formula  symmetry  functional  formation energy with spin-orbit coupling [eV/atom]
As2Fr3Na3  No. 166  ML-r2SCAN+rVV10  -0.5